Machine-learning estimates, not calculations

estimated HSE run on orthorhombic HfO2 (Pca21, #29), Sn–Sr complex (Sn(Hf)–Sr(Hf)) (remark: shallow levels aren't counted) finished: (0/2−) CTL above the VBM = 1.3 eV
ML-predicted HSE run on alpha-Al2O3, Si–Co complex (Si(Al)–Co(i)) (remark: shallow levels aren't counted) finished: (0/1−) CTL above the VBM = 6.92 eV
surrogate HSE run on AlN, Fe–Na complex (Fe(Al)–Na(i)) (remark: shallow levels aren't counted) finished: (1+/0) CTL above the VBM = 2.53 eV
ML-estimated HSE run on 4H-SiC, C–Sb complex (C(Si)–Sb(C)) (remark: shallow levels aren't counted) finished: (2+/1+) CTL above the VBM = 0.27 eV